A machine-learned model estimated all of the following values to approximate the stated functional; they are not calculations or measurements. Some random noise has been added.

Next is a pair made of an interstitial Hf atom and an interstitial Zn atom in CuAu-I ordered InGaAs2 (long-range-ordered alloy), where ML-estimated HSE06 hybrid DFT puts the pairing energy (energy released on pairing) for neutral defects at about 0.16 eV.
For the complex binding energy for neutral defects (positive if bound) of H on Ge's site next to interstitial Ta in diamond-cubic Ge (Fd-3m), ML-estimated HSE06 hybrid DFT yields 2.57 eV.
With ML-estimated HSE06 hybrid DFT, the binding energy Eb (isolated defects minus complex) for neutral defects for a pair made of an antimony vacancy defect and oxygen replacing antimony (VSb–OSb) in zinc blende GaSb is 1.8 eV.
Applied to substitutional Fe adjacent to an Ag interstitial defect (Fe<sub>Ge</sub>–Ag<sub>i</sub>) in diamond-cubic germanium, ML-estimated HSE06 hybrid DFT gives the binding energy (positive if they attract) (between neutral defects) as 1.48 eV.
What does ML-estimated r2SCAN meta-GGA give for the relaxed work of separation (cost per unit area of detaching the film, with the impurity on the more favourable face) of W (110) deposited over a sheet density of 1.2e15 H atoms per cm² on Nb2O5 (111) (remark: not checked against measurements)? about 0.2 J/m^2.
ML-estimated r2SCAN meta-GGA predicts the segregation energy (dopant energy at the best interface site minus that inside the semiconductor) for an interstitial Ru atom located at the Si (111)/WB2 boundary (remark: an idealized interface) to be -2.6 eV.
For a cadmium–lanthanum defect pair (Cd_{Si}–La_{Ge}) in zincblende Si0.5Ge0.5 (F-43m, ordered alloy), the binding energy (positive if they attract) (between neutral defects) expected from ML-estimated HSE06 hybrid DFT is 1.3 eV.
For the segregation energy (energy change on moving the dopant from inside the semiconductor to its most stable interface site) of an interstitial Hf atom at the boundary between Si (111) and a film of ScPd3 (remark: an idealized interface), ML-estimated r2SCAN meta-GGA yields -3.7 eV.
The entry for interstitial Zr at an interface site in the TiAl2/Si (110) stack (remark: an idealized interface) records the ML-estimated r2SCAN meta-GGA interface segregation energy (referenced to the dopant inside the semiconductor, negative if the best interface site attracts it) as about -2.03 eV.
The binding energy (positive if they attract) (between neutral defects) for Ni on In's site next to interstitial Co in zinc-blende InP (F-43m), according to ML-estimated HSE06 hybrid DFT, is 1.24 eV.
System: Ag at a substitutional site next to Au at a substitutional site in diamond-cubic Ge; functional: ML-estimated HSE06 hybrid DFT; pairing energy (isolated defects minus complex) for neutral defects: 0.3 eV.
The predicted pair binding energy (neutral pair from neutral constituents, positive means attraction) for the carbon-platinum pair (C$_\text{i}$–Pt$_\text{i}$) in diamond (C), using ML-estimated HSE06 hybrid DFT, is 5.8 eV.
What does ML-estimated r2SCAN meta-GGA give for the segregation energy per dopant atom of the ScNi2Ga/Si (100) heterointerface hosting interstitial Zn (remark: an idealized interface)? -1.9 eV.
ML-estimated r2SCAN+rVV10 | a layer of Sn (100) on a substrate of Ta-ended TaB2 (0001) with a sheet density of 7.1e14 Cl atoms per cm² sandwiched between them (remark: this method has passed no lab check, and failed one on pairs that react) | relaxed separation work (lower of the values for leaving the impurity on the film or on the substrate) | 0.26 J/m^2
